glassy Ta0.96Ti0.04Ox by ML-r2SCAN+rVV10 (remark: a learned potential made the glass) → Young's modulus of elasticity 93 GPa
amorphous Ti63Hf16Ta21 by ML-r2SCAN (remark: a learned potential made the glass; the modulus is about 15% above a fully relaxed glass's) → Young's modulus of elasticity 89 GPa
glassy silicon aluminum oxynitride (Si0.53Al0.47O0.723N0.695) by ML-r2SCAN+rVV10 (remark: a learned potential made the glass) → Young's modulus of elasticity 181 GPa
amorphous Si67C19H14 at 2.263 g/cm³ by ML-r2SCAN+rVV10 (remark: a learned potential made the glass) → Young's modulus of elasticity 120 GPa
amorphous Sb10Te75S8Se7 by ML-r2SCAN+rVV10 (remark: a learned potential made the glass) → Young's modulus of elasticity 19 GPa
glassy Al0.94H0.06 (ρ = 2.255 g/cm³) by ML-r2SCAN+rVV10 (remark: a learned potential made the glass) → Young's modulus of elasticity 94 GPa
glassy silicon calcium oxynitride (Si0.56Ca0.44O1.446N0.076) by ML-r2SCAN+rVV10 (remark: a learned potential made the glass) → Young's modulus of elasticity 75 GPa
glassy Se0.46Zn0.37Hf0.17 by ML-r2SCAN+rVV10 (remark: a learned potential made the glass) → Young's modulus of elasticity 52 GPa
melt-quenched amorphous W0.76Mo0.24 by ML-r2SCAN (remark: a learned potential made the glass; the modulus is about 15% above a fully relaxed glass's) → Young's modulus of elasticity 218 GPa
amorphous As57Hf6Se37 by ML-r2SCAN+rVV10 (remark: a learned potential made the glass) → Young's modulus of elasticity 21 GPa
amorphous Ge15Sb2Te83 by ML-r2SCAN+rVV10 (remark: a learned potential made the glass) → Young's modulus of elasticity 19 GPa
glassy niobium oxynitride (NbO2.317N0.122) by ML-r2SCAN+rVV10 (remark: a learned potential made the glass) → Young's modulus of elasticity 71 GPa